# A fitted model's guesses for real and hypothetical materials (not first-principles results)

ML-r²SCAN with HSE06 band edges predicts that N on O's site in K3VO3S (space group P21/m) (remark: further charges may be stable) has an ε(0/1-) − Ev of 1.83 eV.
ML-r²SCAN+rVV10 with HSE06 band edges gives F-43m AlAs(110) on Fm-3m SnTe(111) a valence band discontinuity ΔEv (positive if higher in AlAs) of -1.13 eV.
ML-HSE06 predicts that the (0 1 0) facet of Ba2ZnAs2 (space group No. 72) (from the bulk band edges) has an E_vac − E_VBM of 3.01 eV.
ML-r²SCAN+rVV10 predicts that LaNb3W3MoS14 (space group P-6) has a me* of 1.75 mₑ.
ML-HSE06 gives Cs2RbTlCu4Se4 (space group No. 38) a predicted VBM–CBM gap of 1.85 eV.
ML-r²SCAN predicts that an amorphous SiO2–HfO2 dielectric stack whose Mg–Sr–O interlayer contains 10.9×10¹⁴ cations per square centimetre (50% Mg and 50% Sr) (remark: a learned potential made the glass; this method failed a lab check; the HfO2 is largely crystalline) has a ΔVth of -0.820 V.
ML-r²SCAN gives RbMg3TiInC2O11 (space group No. 15) a mh* of 8.4 mₑ.
ML-r²SCAN gives amorphous Ti/Y-doped SiO2 (6 cation % Ti and 4 cation % Y) (remark: a learned potential made the glass) a predicted band gap including tail states of 4.00 eV.
ML-r²SCAN with HSE06's shift gives amorphous Si-B-K-O (cation ratio Si:B:K = 64:30:6) (remark: a learned potential made the glass; this method failed a lab check) a predicted Tauc gap of 7.83 eV.
ML-r²SCAN+U gives Mn2AgOF6 (space group No. 1) (remark: without LO-TO splitting) a highest phonon wavenumber at q = 0 (without LO–TO splitting) of 657 1/cm.
ML-r²SCAN gives Sr2In3Sn2As4O21 (space group No. 147) an elastic shear modulus of 42.4 GPa.
ML-r²SCAN predicts that the (1 1 0) facet of UNb13N (space group No. 129) has a work function Φ of 4.34 eV.
ML-HSE06+SOC gives GaAs/In0.625Ga0.375As0.375P0.625 on GaAs(001) (remark: this method failed a lab check) a conduction band discontinuity ΔEc (positive if higher in In0.625Ga0.375As0.375P0.625) of -0.16 eV.
ML-r²SCAN predicts that Hf2Ti25Nb3Ir10 (space group No. 115) has an E_f of -0.62 eV/atom.
ML-r²SCAN predicts that TiAg3 (space group No. 129) has an incompressibility of 106 GPa.
ML-r²SCAN with HSE06 band edges gives the Mo3Ge/AlGaN2(000-1) contact (remark: this method failed a lab check) an n-type SBH of 1.87 eV.
ML-r²SCAN predicts that amorphous Si58Al24Co14P4 oxide (remark: a learned potential made the glass) has a static dielectric constant ε0 of 5.07.
ML-r²SCAN gives the (1 1 0) facet of Hf3ThBe4Zn12N16 (space group No. 87) a specific surface energy of 1.26 J/m².
ML-r²SCAN gives amorphous cobalt-iron-phosphorus (48 at.% Co, 37 at.% Fe and 15 at.% P) (remark: a learned potential made the glass) a density of 7.84 g cm⁻³.
ML-r²SCAN predicts that Sr5Sn3F (space group No. 140) has an E_f of -1.33 eV/atom.
ML-r²SCAN gives the Ni2B/Si(111) contact an interfacial energy per unit area (γ_int) of 0.25 J/m².
ML-r²SCAN+rVV10 with HSE06 band edges predicts that monolayer WSSe (S side down) on AuIn2(111) (remark: this method failed a lab check) has an n-type SBH of 0.42 eV.
ML-r²SCAN predicts that a neutral vacant lithium site in Li3RuO4 (space group No. 13) (Li-rich limit) has a defect formation enthalpy ΔHf of 4.19 eV.
ML-r²SCAN predicts that amorphous As77Sc23 oxynitride with 17% N (remark: a learned potential made the glass) has a predicted band gap including tail states of 2.85 eV.